Neural-network predictions (not simulated directly).

ML-r2SCAN+rVV10 predicts that glassy Y2O3-doped SiO2 (8.1 mol% Y2O3) (remark: a learned potential made the glass) has a Young's modulus of 69 GPa. ML-DFT (LDA) gives a neutral N vacancy in Sr2Ni2Ge2N (C2/m) (N-rich) an energy of formation of 1.86 eV. ML-r2SCAN+rVV10 predicts that Rb2MgNp2Se6 (P63mc) has an effective hole mass of 5.7 m₀. ML-r2SCAN+rVV10 gives monolayer MoSSe (Se side down) on Ir(111) an unrelaxed W_sep of 1.17 J/m^2. ML-r2SCAN+rVV10 with HSE06 band edges gives Fe on Mg's site in MgCd4Te5 (I-4m2) (remark: further charges may be stable) a (0/1−) thermodynamic transition level above the valence band edge of 1.86 eV. ML-r2SCAN+rVV10 gives amorphous Ni82Ge18 oxide (remark: a learned potential made the glass) a dens. of 5.39 g/cm³. ML-DFT-r2SCAN gives Sb4Te4Pd9Rh3 (Pmmm) a formation energy of -0.35 eV/atom. ML-HSE06 + spin-orbit coupling gives GaAs0.3125Sb0.6875/In0.6875Al0.3125P on MgS(001) (remark: this method failed a lab check) a VBM of GaAs0.3125Sb0.6875 relative to In0.6875Al0.3125P of 1.32 eV.